These calculated values have been blurred a little, so none is exact

Compound, Symmetry, Case, Theory, Remark, Result
BN, F-43m, "S(i)(+2), zinc-blende, unpaired electrons: 2", approximate r2SCAN, "If the spin changes on the way, to 0 unpaired electrons, the barrier in r2SCAN could be as low as 4.10 eV; If the spin changes on the way, to 0 unpaired electrons, the barrier in HSE06 could be as low as 4.08 eV", migration barrier (in all three dimensions) 5.19 eV
Ga2O3, -, "Hf(Ga) diffusing via V(Ga) in the -2 charge state, β-phase", approximate HSE06, "r2SCAN's barrier changed by -0.35 eV from the smaller supercell to the larger, so it may not be converged in the cell's size", kinetic barrier to long-range diffusion (along [0 1 0]) 2.29 eV